Surrogate-model predictions

Sn(101) on SrGa₂Te₄(010)
functional: ML-predicted r2SCAN+rVV10
remark: this method failed a lab check: work of separation
work of separation per unit area: 0.5 J/m2

P42/mnm RuO2(110) on P4132 Ta3Al2C(100)
functional: ML-predicted r2SCAN+rVV10
work of separation per unit area: 4.4 J/m2